Estimates, from a fitted model

For each compound: ML-estimated bandgap [electronvolts]; ML-estimated static dielectric constant; ML-estimated average atomic volume [Å³]; ML-estimated formation enthalpy per atom [eV atom⁻¹]; ML-estimated bulk modulus K [gigapascals]
Aea2 Tm₀.₁₆Tb₃.₈₄GaSbS₉: 2.27, 19, 22, -1.7, 67
CsSiBi3O7: 3.15, 34, 16.7, -1.8, 53
K₂RbVS₄: 2.29, 8, 29, -1.3, 18.9
Pbcn Ba3Ho2(PSe4)4: 2.16, 11, 28, -1.1, 28.9
AgIn₂KSe₄: 1.55, 11, 29, -0.73, 26.2
CsPbBr2.67Cl0.33: 2.40, 25, 38, -1.4, 15.7
Cs₃Zn₂Sn₅As₇: 0.86, 17, 30, -0.37, 29.4
Mn4GeO3: 1.92, 17, 12.4, -1.5, 100
Sc₀.₉₉Y₀.₀₁PO₄: 7.05, 10, 10.6, -3.3, 170
Sb₄Pb₄S₈I₃Cl₉: 2.04, 25, 28, -0.65, 21.4
Cs3VO4: 4.05, 8, 23, -2.3, 30.7
NdBiSSeO: 0.57, 64, 23, -1.8, 67
Pm3̄m Zn₃AsN: 0.82, 30, 14.6, -0.14, 100
Sc0.54Ga0.46N: 3.18, 21, 11.8, -1.4, 174
La₂Mn(SO₃)₄: 4.54, 9, 14.1, -2.2, 51
Gd₃Be₃N₅: 2.29, 23, 11.5, -1.4, 151
Ba₄Bi₃Se₈Cl: 1.00, 43, 31, -1.4, 37.7
EuGdMo₂O₉: 3.13, 12, 14.5, -2.8, 99
Rb₀.₄K₀.₆Ag₂SbS₄: 2.21, 10, 26, -0.46, 31.1
Ho₆Sn₃Se₁₄: 0.82, 24, 24, -1.5, 68
TlIn₀.₉Sc₀.₁O₂: 2.68, 31, 16.0, -1.5, 82
DyMg2Al2Cu3O12: 1.59, 17, 9.7, -2.3, 173
SrAg₂GeSe₄: 1.38, 13, 25, -0.77, 40.6
ZrS₁.₃Se₀.₇: 1.51, 33, 24, -1.7, 37.6